Surrogate-model predictions

Calculations on rhombohedral InF3(10-14) with a tetragonal HfO2(001) overlayer with ML-estimated r2SCAN+rVV10 yield a work of separation of 1.84 J/m².
Calculations on trigonal Pr2O2S(01-11) with a monoclinic In2Ge2O7(110) overlayer with ML-estimated r2SCAN+rVV10 yield a work of separation of 1.2 J/m².
Calculations on B20 PdGa(100) with an orthorhombic V3B4(001) overlayer with ML-estimated r2SCAN+rVV10 yield a work of separation of 3.41 J/m².
With ML-estimated r2SCAN+rVV10, we obtain for β-ThCl4(001) with a cubic ZnS(100) overlayer a work of separation of 0.49 J/m².
Calculations on L10 NbIr(101) with a hexagonal NbSi2(10-10) overlayer with ML-estimated r2SCAN+rVV10 yield a work of separation of 4.1 J/m².
With ML-estimated r2SCAN+rVV10, we obtain for anti-ThCr2Si2-type La2BiO2(101) with a rhombohedral LiPb(11-20) overlayer a work of separation of 1 J/m².
Calculations on tetragonal CuAl2(101) with a WC-type ZrTe(10-10) overlayer with ML-estimated r2SCAN+rVV10 yield a work of separation of 0.82 J/m².
With ML-estimated r2SCAN+rVV10, we obtain for I4/mmm Gd2BiO2(001) on P-6m2 WN(0001) a work of separation of 4.73 J/m².
With ML-estimated r2SCAN+rVV10, we obtain for P6322 Ni3N(0001) on F-43m InSb(111)B (remark: this method failed a lab check: work of separation) a work of separation of 2.63 J/m².
Calculations on the interface between Ir(111) and Sr-terminated orthorhombic perovskite-structured SrZrO3(010) with ML-estimated r2SCAN+rVV10 (remark: this method failed a lab check: a work of adhesion's change between two substrates) yield a work of separation of 1.11 J/m².
Calculations on antifluorite Mg2Si(110) with an orthorhombic BaAu2P4(001) overlayer with ML-estimated r2SCAN+rVV10 yield a work of separation of 1.57 J/m².
With ML-estimated r2SCAN+rVV10, we obtain for trigonal CaZn2As2(0001) with a cubic Fe(111) overlayer (remark: this method failed a lab check: work of separation) a work of separation of 2.55 J/m².